Learned estimates of DFT results for materials that may not exist (not first-principles results)

When P42/mnm MnO2(101) on Fd-3m Si(111) is calculated with ML-r²SCAN+rVV10 (remark: this method failed a lab check), the work of interfacial separation is 3.4 J m-2.
When antiferroelectric PbZrO3 (100) on top of orthorhombic CaTiO3 (100) is calculated with ML-r²SCAN+rVV10 with HSE06 band edges, the VBO (PbZrO3 relative to CaTiO3) is 1.9 eV.